Machine-learning estimates, not calculations

Compound	Case	Functional	Remark	Result
alpha-quartz SiO2	substitutional calcium on the silicon sublattice next to a copper atom at an interstitial site	surrogate HSE06	shallow levels aren't counted	position of the +2/+1 level above the VBM 0.5 eV
wurtzite AlN	Sc on the Al sublattice paired with the Mn_Al substitutional defect at nearest-neighbour distance	surrogate HSE06	shallow levels aren't counted	+1/0 level relative to the VBM 1.3 eV